Within ML-RPBE, a (10-14)-oriented surface of intermetallic Zr$_{2}$Ni$_{3}$Zn [P6$_{3}$/mmc] is found to have a DFT (RPBE) adsorption energy for N* of -1.60 eV.
K$_{2}$Sb$_{3}$Br$_{9}$ [C2/m] was studied in ML-r²SCAN, where its optical dielectric constant calculated with r2SCAN equals 4.76.